amorphous HfO2 with a CdW metal gate was studied in ML-r²SCAN (remark: a learned potential made the glass), where its unrelaxed work of adhesion equals 0.81 J/m². hexagonal Ta-Fe-Ru compound TaFeRu [P-6m2] was studied in ML-r²SCAN, where its E_f equals -0.08 eV per atom. The (0001) surface plane of hexagonal calcium vanadium oxide Ca5V3O13 [P-6] (from the bulk band edges) was studied in ML-r²SCAN, where its IP equals 5.57 eV. Within ML-GGA-PBEsol, Ge2Bi5 [P-3m1] is found to have a bulk modulus B of 41.7 GPa. ScP on GaSb(001) was studied in ML-r²SCAN, where its interfacial energy σ equals 0.86 J/m². tetragonal Al4In3GaSb6P2 [P-4m2] (temperature: 300) was studied in ML-r²SCAN, where its mean κ_lat at 300 K with no phonon–isotope scattering (r2SCAN phonon BTE) equals 14.0 W/(m K). a bilayer of NiIn2Se6 was studied in ML-r²SCAN+rVV10 (remark: this method failed a lab check), where its reversible work of separation per unit interface area equals 0.372 J/m². tetragonal Zn4Te3Se [I-42m] (temperature: 300) was studied in ML-r²SCAN, where its mean κ_lat at 300 K with no phonon–isotope scattering (r2SCAN phonon BTE) equals 12.8 W/(m K). The (111) surface of LaB6 [Pm-3m] was studied in ML-GGA-PBEsol, where its electron work function equals 3.96 eV. Within ML-HSE, MgZn3Al4As4Te4 [Pm] is found to have an estimated E_gap of 2.25 eV. monoclinic manganese gallium nickel boride Mn2Ga3NiB3 [P2/c] was studied in ML-GGA-PBEsol, where its E_f equals -0.28 eV per atom. Within ML-HSE06 + SOC, the Al0.0625Ga0.9375As0.5625Sb0.4375/In0.375Ga0.625As0.9375Sb0.0625 heterojunction, pseudomorphic on GaAs(001) (remark: this method failed a lab check) is found to have a conduction band step from the first layer to the second layer of -0.53 eV.